Surrogate-model predictions

ML-estimated r2SCAN+rVV10 predicts that the P-3m1 Ta2C(01-11)/P4/mmm BaNb7O9(001) interface has an ideal work of separation of 1.9 J/m2.

ML-estimated r2SCAN+rVV10 gives P-421c Pd4S(110) on P-3m1 SrMg2Sb2(10-11) (remark: this method failed a lab check: work of separation) an ideal work of separation of 2.1 J/m2.

ML-estimated r2SCAN+rVV10 gives the I4/mmm RbAgO(110)/P-421m BaS3(100) interface an ideal work of separation of 0.4 J/m2.

ML-estimated r2SCAN+rVV10 gives the I4/mmm TaNi2(001)/Fm-3m Ni(110) interface an ideal work of separation of 4.3 J/m2.

ML-estimated r2SCAN+rVV10 gives the Cmc21 Sr2Nb2O7(010)/R-3m KErS2(10-14) interface an ideal work of separation of 0.8 J/m2.

ML-estimated r2SCAN+rVV10 gives the Pm-3m ScPd3(110)/P-6m2 LiPd(10-10) interface an ideal work of separation of 3.5 J/m2.

ML-estimated r2SCAN+rVV10 predicts that the P213 PtAl(110)/P63/mmc Ho(10-11) interface has an ideal work of separation of 3.6 J/m2.

ML-estimated r2SCAN+rVV10 gives P21 Te2O5(100) on P-6m2 InSe(0001) an ideal work of separation of 0.3 J/m2.

ML-estimated r2SCAN+rVV10 predicts that the P63/mmc Er(0001)/P63/mmc WS2(0001) interface (remark: this method failed a lab check: work of separation) has an ideal work of separation of 1.6 J/m2.

ML-estimated r2SCAN+rVV10 gives I4/mmm La2BiO2(103) on I4/mcm CsN3(112) (remark: this method failed a lab check: work of separation) an ideal work of separation of 0.8 J/m2.

ML-estimated r2SCAN+rVV10 gives the Pm-3m VRh3(100)/P21/m HfSe3(001) interface (remark: this method failed a lab check: work of separation) an ideal work of separation of 2 J/m2.

ML-estimated r2SCAN+rVV10 gives the Fm-3m CoSi2(110)/P-6m2 NbN(10-10) interface an ideal work of separation of 2.6 J/m2.